Approximate values: calculated results with some random noise added.

Note on Cu as an interstitial at the interface of Si0.5Ge0.5 on Si(110) (1.19×10¹⁴ per cm²) (remark: the alloy is an ordered stand-in): segregation energy (from the interior of Si0.5Ge0.5) with approximate HSE06 is about -0.2 eV.
The approximate HSE06 number for the segregation energy (from the interior of Si0.5Ge0.5) of the Si0.5Ge0.5/Si(001) heterojunction with Sn on an interfacial Ge or Si site (areal density 1.69 × 10¹⁴ cm⁻²) (remark: the alloy is an ordered stand-in) is -0.1 eV.
Next is Li_i at the Ge/Si(110) heterointerface (areal density 0.8 × 10¹⁴ cm⁻²), where approximate r2SCAN puts the segregation energy (from the interior of Si) at about -0.10 eV.
For a system consisting of substitutional Pb on Ge or Si sites at the Ge/Si0.25Ge0.75(001) interface (areal density 1.59 × 10¹⁴ cm⁻²) (remark: the alloy is an ordered stand-in), the approximate HSE06 segregation energy (from the interior of Ge) is about -0.05 eV.
With exchange and correlation described by approximate r2SCAN, the segregation energy (from the interior of Si) for the Si0.5Ge0.5/Si(001) heterojunction with Be on an interfacial Ge or Si site (areal density 1.69 × 10¹⁴ cm⁻²) (remark: the alloy is an ordered stand-in) is about -0.5 eV.
In this work, the segregation energy (from the interior of InP) for silicon sitting on aluminum or indium sites where the In0.5Al0.5As layer meets the underlying InP(001) (areal density 1.43 × 10¹⁴ cm⁻²) at the approximate HSE06 level is about -0.05 eV.
The approximate HSE06 prediction for the segregation energy (from the interior of Ge) of carbon substituted for germanium or silicon at the interface of Ge grown on Si(001) (areal density 1.69 × 10¹⁴ cm⁻²) is -0.4 eV.
The short answer is that the approximate HSE06 segregation energy (from the interior of In0.5Ga0.5As) for cadmium sitting on gallium or indium sites where the In0.5Ga0.5As layer meets the underlying InP(001) (areal density 1.43 × 10¹⁴ cm⁻²) is about 0.13 eV.
Estimated segregation energy (from the interior of Si0.5Ge0.5) for the Si0.5Ge0.5/Si(111) heterojunction with Bi on an interfacial Ge or Si site (areal density 1.95 × 10¹⁴ cm⁻²) (remark: the alloy is an ordered stand-in) (approximate HSE06): about -0.09 eV.
When S in place of Ge or Si at the interface of Si0.5Ge0.5 on Si(111) (0.65×10¹⁴ per cm²) (remark: the alloy is an ordered stand-in) is treated with approximate r2SCAN, the segregation energy (from the interior of Si) is about 0.00 eV.
The segregation energy (from the interior of Ge) obtained with approximate HSE06 for tellurium substituted for germanium or silicon at the interface of Ge grown on Si(110) (areal density 1.59 × 10¹⁴ cm⁻²) is 0.1 eV.
The segregation energy (from the interior of GaAs) obtained with approximate r2SCAN for carbon sitting on arsenic or phosphorus sites where the In0.5Ga0.5P layer meets the underlying GaAs(001) (areal density 1.56 × 10¹⁴ cm⁻²) is about -0.1 eV.
For a system consisting of bismuth occupying germanium or silicon sites at the interface of silicon grown on (001)-oriented Si0.75Ge0.25 (areal density 1.66 × 10¹⁴ cm⁻²) (remark: the alloy is an ordered stand-in), the approximate HSE06 segregation energy (from the interior of Si) is 0.03 eV.
The segregation energy (from the interior of Si0.5Ge0.5) that approximate r2SCAN assigns to Br in an interfacial interstitial site of the Si0.5Ge0.5/Ge(001) heterostructure (areal density 0.78 × 10¹⁴ cm⁻²) (remark: the alloy is an ordered stand-in) is about 0.2 eV.
For Zn substituting for Al, Ga or In at the In0.5Al0.5P/In0.5Ga0.5P(001) interface (areal density 0.78 × 10¹⁴ cm⁻²), we find the approximate r2SCAN segregation energy (from the interior of In0.5Ga0.5P) to be about 0.05 eV.
The approximate r2SCAN prediction for the segregation energy (from the interior of Si0.75Ge0.25) of Pb in place of Ge or Si at the interface of Si on Si0.75Ge0.25(001) (1.66×10¹⁴ per cm²) (remark: the alloy is an ordered stand-in) is 0.00 eV.
